1. Y3SiTe2 (C2/m), neutral vacancy on the Te sublattice, Te-rich growth conditions: ML-r2SCAN meta-GGA E_f 4.1 eV
2. TbHP4O12 (P21/c): ML-r2SCAN meta-GGA ε(0) 6.0
3. Hf3Si gate on a-HfO2, with 2 interfacial O atoms per nm²: ML-r2SCAN meta-GGA (remark: a learned potential made the glass; this method failed a lab check) WF_eff 3.6 eV
4. Sb7H6ClNS (P-1): ML-r²SCAN+rVV10 effective mass (holes) 0.9 m₀